Machine-learning estimates, not calculations

Calculations on a film of rhombohedral copper gallium oxide (011̄2) on tetragonal Cs₂HgO₂(001) with ML-predicted r2SCAN+rVV10 yield an ideal work of separation (W_sep) of 0.39 J/m^2.
Calculations on Cu3Au(111) on YAlO3(100) (orthorhombic perovskite structure) with ML-predicted r2SCAN+rVV10 (remark: this method failed a lab check: a work of adhesion's change between two substrates) yield a separation work of 1.02 J/m^2.
Calculations on a film of cubic TiRu(100) on tetragonal magnesium hydride (100) with ML-predicted r2SCAN+rVV10 (remark: this method failed a lab check: work of separation) yield an ideal work of separation (W_sep) of 2.79 J/m^2.
With ML-predicted r2SCAN+rVV10, we obtain for a film of cubic Mo₃Ge(111) on benitoite-type BaTiSi₃O₉(0001) (remark: this method failed a lab check: work of separation) an ideal work of separation (W_sep) of 2.07 J/m^2.